Estimates, from a fitted model

Columns: ML-estimated volume per atom V₀ [Å³]; ML-estimated Debye temperature [K]; ML-estimated bulk modulus [GPa]; ML-estimated heat conductivity [W/mK]
CrH4C2O3 is 10.1, 345, 22.5, 2.90
Sr4SbPO (I4mm) is 28, 269, 48.9, 1.12
Cu2CoO2Cl2 is 15.5, 252, 44.1, 3.12
Sr2VS4HO13 is 13.3, 339, 41.0, 1.60
LuCuGe is 17.7, 330, 101, 9.2
Sc6P17Al6 is 18.1, 463, 86, 4.40
LiBa3SbO6 is 15.6, 329, 85, 1.36
ZnB4Sb2O12 is 10.4, 515, 115, 4.01
tetragonal Na3MgH5 (P4/ncc) is 12.7, 530, 26.6, 4.30
Cs3AgS2 is 39, 118, 16.7, 0.62
Sr(OH)Br (strontium hydroxide bromide) is 19.3, 220, 29.9, 2.24
ZnTeInO5N is 13.8, 283, 58, 1.60
triclinic Si4W2As4O23 (P-1) is 13.4, 396, 41.1, 3.76
ZnCd(SeZrN)4 is 18.0, 318, 113, 3.27
La10Te8O3 is 29, 193, 66, 8.4
HfMo2Si2C is 13.9, 416, 209, 13.7
Na4Cl2O is 19.6, 348, 30.0, 2.23
LiCuSb3O9 is 11.1, 483, 127, 4.65
Sm2GeS5 is 22, 294, 68, 1.37
ErIrSn is 20, 242, 135, 10.6
BaSmSn3 is 31, 188, 44.2, 11.4
TaSb2S5 is 23, 217, 29.6, 1.26
orthorhombic HoFe6Pb6 (Immm) is 19.1, 233, 82, 6.1
KSi5H6PbBr3O is 20, 187, 15.0, 1.02
ErH14C3.99F0.01ClO9 is 9.6, 329, 20.5, 1.41
SrZnIn4CuO9 is 12.6, 386, 147, 2.79
PrB2Ag2 is 15.8, 314, 107, 21.7
CsYbSiS4 is 26, 203, 29.0, 1.21
HoZr2P2 is 19.5, 365, 116, 20.7
CeS2O8 is 13.6, 307, 36.0, 2.67
LiGd2Ag3Te5 is 28, 173, 42.2, 0.63
monoclinic C8H10CdRb2N1.94Ge0.06 (C2/c) is 12.9, 208, 11.0, 1.26